Estimates for ideal, clean interfaces

| Compound | Method | Remark | Interfacial work of separation [J/m2] |
|---|---|---|---|
| Pm3̄n V₃Sb (100) on a Fm3̄m Au (110) substrate | estimated r2SCAN+rVV10 | - | 3.1 |
| P6/mmm LaCu₂ (0001) on a P6̄m2 MoP (101̄1) substrate | estimated r2SCAN+rVV10 | - | 3.1 |
| Ni(001) on Al2O3(100) (β-gallia structure) | estimated r2SCAN+rVV10 | this method failed a lab check: a work of adhesion's change between two substrates | 0.9 |
| C2/c Cu₆Sn₅ (100) on a Pm3̄m BaZrO₃ (110) substrate | estimated r2SCAN+rVV10 | this method failed a lab check: work of separation | 0.9 |
| I4/mcm Ta₂B (001) on a Pm3̄m TlBr (110) substrate | estimated r2SCAN+rVV10 | this method failed a lab check: work of separation | 1.3 |
| Cu(001) on Pt-ended PtCoO2(0001) (delafossite structure) | estimated r2SCAN+rVV10 | this method has passed no lab check, and failed one on pairs that react | 5.1 |
| Pm-3m Sc3InN(100) on Pm-3m TiIr3(100) | estimated r2SCAN+rVV10 | - | 4.7 |
| I4/mcm Nb₅Ge₃ (110) on a Pnma ScAlO₃ (100) substrate | estimated r2SCAN+rVV10 | this method failed a lab check: work of separation | 1.8 |
| Pm3̄m RuAl (110) on a Fd3̄m NdMg₂ (100) substrate | estimated r2SCAN+rVV10 | - | 3 |
| Im3̄m W (100) on a Fm3̄m Ag (111) substrate | estimated r2SCAN+rVV10 | - | 3 |
| Fm3̄m Au (100) on an I4/mcm Zr₂Ni (211) substrate | estimated r2SCAN+rVV10 | - | 4.1 |
| zircon-type ScPO₄ (100) covered by Ti (0001) | estimated r2SCAN+rVV10 | this method failed a lab check: a work of adhesion's change between two substrates | 1.5 |